{"compound": "HfRu2Pd", "space_group": "P4/mmm", "method": "ML-DFT (r2SCAN)", "shear modulus G [GPa]": 111}
{"compound": "AlSi4C4N", "space_group": "P3m1", "system": "H in an interstitial position", "method": "an ML model of the study of a defect (r²SCAN, against HSE06's band edges)", "remark": "further charges may be stable", "ΔHf of the defect at EF = E_VBM + Eg/2 in its most favorable growth limit [eV]": 2.51}
{"compound": "SrPb(BO3)2", "space_group": "R-3", "method": "ML-DFT (r2SCAN)", "bulk modulus B [GPa]": 108}
{"compound": "RhGe2Te2Se2", "space_group": "C2/m", "method": "ML-r²SCAN+rVV10", "formation energy per atom [eV/atom]": -0.28}
{"compound": "C5H6Br10O", "space_group": "Cc", "method": "ML-hybrid DFT (HSE06)", "estimated band gap [eV]": 4.25}
{"compound": "Ni9O2F14", "space_group": "P-3", "method": "an ML model of an optimally tuned hybrid with spin-orbit coupling", "estimated band gap [eV]": 6.49}
{"compound": "Sb", "space_group": "C2/m", "system": "dilute Mg solute", "method": "ML-r²SCAN+rVV10", "impurity solution energy relative to its pure element [eV]": -0.07}
{"compound": "two-layer BaSbSe2F", "method": "ML-r²SCAN+rVV10", "remark": "this method failed a lab check", "work of separation [J m⁻²]": 0.332}
{"compound": "RbLiTiSe3", "space_group": "P21/m", "method": "ML-r²SCAN+rVV10", "effective mass of a hole (m*h) [m_0]": 0.82}
{"compound": "Im-3m Ta(110) on F-43m AlSb(110), fit 3", "method": "ML-r²SCAN+rVV10 with HSE06 band edges", "remark": "this method failed a lab check", "n-type Schottky barrier height [eV]": 0.78}
{"compound": "film of Os(0001) on rhombohedral perovskite-type LaAlO3(10−14)", "method": "ML-r²SCAN+rVV10 with HSE06 band edges", "n-type Schottky barrier height [eV]": 1.89}
{"compound": "amorphous Ta58Sn31Al11 oxide", "method": "ML-r²SCAN+rVV10", "remark": "a learned potential made the glass", "ΔEf [eV/atom]": -2.67}